Estimates, from a fitted model

For each compound: ML-estimated Debye temperature Θ_D [K]; ML-estimated rigidity modulus [gigapascals]; ML-estimated bulk modulus [gigapascals]; ML-estimated total thermal conductivity [W/m·K]
Eu2Pt2O7 is 370, 78, 197, 6.7
Sb2PdPt is 200, 32.6, 117, 27
Na2CeSb2 is 210, 18.1, 31.7, 1.8
MnIr2Sb6 is 260, 60, 105, 6.3
Fe1.023Sb0.25Ge0.75 is 360, 61, 129, 5.8
Ti2Pt is 340, 75, 187, 16
ErCuAu is 230, 39.8, 103, 41
AgSi2 is 350, 37.4, 87, 11
NaBe13 is 1100, 100, 94, 62
cubic Ta4Pt2S (Fd-3m) is 250, 85, 245, 2.6
YSiIr2N is 300, 86, 210, 11
Mn3.3Ge0.7 is 400, 64, 100, 7.6
Sr2Cd2CuP2O2 is 270, 40.0, 71, 2.2
LaB4Sb12 is 240, 32.7, 59, 6.3
Sb2CoSn6 is 220, 30.1, 66, 16
SrMn2Te9As8 is 200, 20.0, 38.1, 0.79
FeSnSe is 280, 40.4, 68, 3.1
Si8Au11 is 200, 31.5, 121, 33
HfMgSb2Pt2 is 260, 55, 132, 2.4
Zr4AlW7 is 320, 89, 205, 20
Ba2NiO4 is 320, 39.4, 89, 1.6
HfNbCo is 270, 52, 160, 14
Pnma BaCo10P6 is 450, 86, 161, 2.8
Ba5Ga4As5 is 220, 24.8, 40.8, 1.2